Estimated by a model fitted to DFT

orthorhombic HfSi (001)/tetragonal BaAu₂O₄ (112) interface; estimated r2SCAN+rVV10 (remark: this method failed a lab check: work of separation); work of separation: 4.39 J/m²
FeB-type ZrGe (010)/MAX-phase V₂GaC (0001) interface; estimated r2SCAN+rVV10; work of separation: 4.02 J/m²
fluorite-type PrH₂ (111)/hexagonal ZrNi₃ (0001) interface; estimated r2SCAN+rVV10; work of separation: 2.38 J/m²
hexagonal TaB₂ (101̄1)/cubic NbN (100) interface; estimated r2SCAN+rVV10; work of separation: 2.38 J/m²
tetragonal TiAl (101)/orthorhombic YSi (001) interface; estimated r2SCAN+rVV10; work of separation: 2.25 J/m²
P-31m Ta2N(0001) on R-3m CaCN2(01-12); estimated r2SCAN+rVV10 (remark: this method failed a lab check: work of separation); work of separation: 1.41 J/m²
I4/mcm Hf2Ge(112) on Fd-3m HfMo2(111); estimated r2SCAN+rVV10; work of separation: 5.43 J/m²
orthorhombic BaZnOS (110)/cubic KBr (110) interface; estimated r2SCAN+rVV10; work of separation: 0.68 J/m²
orthorhombic YF₃ (010)/monoclinic BiVO₄ (111̄) interface; estimated r2SCAN+rVV10; work of separation: 0.32 J/m²
cubic LuS (100)/cubic Cs₂TeCl₆ (111) interface; estimated r2SCAN+rVV10 (remark: this method failed a lab check: work of separation); work of separation: 1.26 J/m²
Na (110) coating on Ta-terminated Ta₂N (101̄1); estimated r2SCAN+rVV10 (remark: this method has passed no lab check, and failed one on pairs that react); work of separation: 1.59 J/m²
hexagonal Mg (101̄1)/tetragonal TaAs (001) interface; estimated r2SCAN+rVV10; work of separation: 2.85 J/m²
fluorite-type DyH₂ (110)/cubic HfN (100) interface; estimated r2SCAN+rVV10; work of separation: 1.62 J/m²
tetragonal Ba₂Nb₅O₉ (001)/cubic SrF₂ (110) interface; estimated r2SCAN+rVV10 (remark: this method failed a lab check: work of separation); work of separation: 0.93 J/m²
P6322 Ni3N(10-11) on Fm-3m Na2O(111); estimated r2SCAN+rVV10 (remark: this method failed a lab check: work of separation); work of separation: 1.23 J/m²
orthorhombic Hf₃AlN (010)/tetragonal NbAs (001) interface; estimated r2SCAN+rVV10; work of separation: 4.61 J/m²
hexagonal PtSb (101̄1)/tetragonal CsN₃ (101) interface; estimated r2SCAN+rVV10 (remark: this method failed a lab check: work of separation); work of separation: 0.57 J/m²
orthorhombic LaScO₃ (001)/orthorhombic Ag₂SeO₄ (011) interface; estimated r2SCAN+rVV10; work of separation: 1.52 J/m²
hexagonal Be (0001)/tetragonal Ag₂BaGeS₄ (001) interface; estimated r2SCAN+rVV10 (remark: this method failed a lab check: work of separation); work of separation: 0.65 J/m²
P6/mmm NbB2(10-11) on Pnma TiB(210); estimated r2SCAN+rVV10; work of separation: 3.77 J/m²
P4/mmm MnGa(001) on Pnma Cr3C2(100); estimated r2SCAN+rVV10; work of separation: 5.16 J/m²
WC-type MoP (101̄1)/rhombohedral PdCoO₂ (0001) interface; estimated r2SCAN+rVV10; work of separation: 4.73 J/m²
I-42d ZnSnSb2(110) on F-43m BN(110); estimated r2SCAN+rVV10; work of separation: 0.32 J/m²
Pnma ZrGe(010) on P-3m1 SrMg2N2(10-11); estimated r2SCAN+rVV10 (remark: this method failed a lab check: work of separation); work of separation: 1.42 J/m²
α-Al (100)/antiperovskite Ti₃AlC (111) interface; estimated r2SCAN+rVV10; work of separation: 3.26 J/m²
I4/mcm CuAl2(110) on C2/m BiSe2(100); estimated r2SCAN+rVV10 (remark: this method failed a lab check: work of separation); work of separation: 1.45 J/m²
orthorhombic RuB₂ (110)/AlB2-type YSi₂ (101̄1) interface; estimated r2SCAN+rVV10; work of separation: 2.44 J/m²
Pt (001) coating on LaInO₃ (001); estimated r2SCAN+rVV10 (remark: this method failed a lab check: a work of adhesion's change between two substrates); work of separation: 1.83 J/m²
bcc Mo (110)/trigonal BeF₂ (101̄0) interface; estimated r2SCAN+rVV10 (remark: this method failed a lab check: work of separation); work of separation: 0.79 J/m²
orthorhombic SrSn (010)/TiSi₂ (021) (Cmcm) interface; estimated r2SCAN+rVV10; work of separation: 1.17 J/m²
Pm-3m MgAu(100) on F-43m BAs(100); estimated r2SCAN+rVV10 (remark: this method failed a lab check: work of separation); work of separation: 1.8 J/m²
Pnma ZrGe(001) on P63/mmc Ti2AlN(0001); estimated r2SCAN+rVV10; work of separation: 3.78 J/m²